Approximate values: calculated results with some random noise added.

The short answer is that the approximate DFT-r2SCAN CBO (Ge relative to Si) for the interface of Ge on Si(110) is about 0.17 eV.
Evaluating the CBO (In$_{0.25}$Ga$_{0.75}$As relative to GaAs) for the In$_{0.25}$Ga$_{0.75}$As-on-GaAs(001) heterointerface with approximate DFT-r2SCAN gives -0.17 eV.
Modelling the Al$_{0.25}$Ga$_{0.75}$As-on-GaAs(001) heterointerface with approximate DFT-r2SCAN, one finds that the CBO (Al$_{0.25}$Ga$_{0.75}$As relative to GaAs) is 0.2 eV.
According to approximate DFT-r2SCAN, the CBO (Si$_{0.5}$Ge$_{0.5}$ relative to Ge) for the interface of Si0.5Ge0.5 on Ge(001) (remark: the alloy is an ordered stand-in) equals 0.01 eV.
